A fitted model's guesses:

## tetragonal Ti3Ga2IrAu8 (space group P4mm)
ML-r²SCAN results
reflectance at a wavelength of 550 nm: 53.8 %

## tetragonal Ga3Ir3Pt10Rh8 (space group I4mm)
ML-r²SCAN results
bare Drude plasma energy: 4.32 eV

## hexagonal CaAgAl6 (space group P-6m2)
ML-r²SCAN results
ε″ (interband, 0.5 eV): 107

## Sm2PdP2 (space group P63/mmc)
ML-r²SCAN results
Fermi-level density of states: 0.250 per eV per atom